R-3 ZnGeO3(0001) on Fm-3m ZrO2(111) | ML-r2SCAN+rVV10 (remark: this method failed a lab check) | work of separation: 0.80 J/m²
cubic SrSe(100) covered by tetragonal NbTe4(100) | ML-r2SCAN+rVV10 (remark: this method failed a lab check) | work of separation: 0.32 J/m²
I41/amd Mg2NF(101) on R-3m Sr2NI(10-14) | ML-r2SCAN+rVV10 (remark: this method failed a lab check) | work of separation: 0.83 J/m²
C-type Gd2O3(110) covered by hexagonal MoTe2(0001) | ML-r2SCAN+rVV10 (remark: this method failed a lab check) | work of separation: 0.42 J/m²
tetragonal Ba3SiO5(112) covered by cubic CaF2(110) | ML-r2SCAN+rVV10 (remark: this method failed a lab check) | work of separation: 0.86 J/m²
I4/mmm Cs2HgO2(001) on F-43m SiGe(110) | ML-r2SCAN+rVV10 (remark: this method failed a lab check) | work of separation: 0.29 J/m²
cubic BaSnO3(110) covered by trigonal CaZn2P2(0001) | ML-r2SCAN+rVV10 (remark: this method failed a lab check) | work of separation: 0.94 J/m²
orthorhombic Sr2In2O5(100) covered by cubic CdSe(110) | ML-r2SCAN+rVV10 (remark: this method failed a lab check) | work of separation: 1.49 J/m²